amorphous Y–Al–O–N (23.7 at.% Y, 21.9 at.% Al, 26.1 at.% O and 28.3 at.% N) | ML-r2SCAN+rVV10 (remark: a learned potential made the glass) | formation energy: -2.46 eV/atom